# Approximate values from a learned model for known or invented materials (not first-principles results)

ML-r²SCAN, quasi-harmonic to first order run on trigonal Co5Se8 (No. 164) finished: mean linear thermal expansion coefficient at 300 K from r2SCAN = 12 ×10⁻⁶ K⁻¹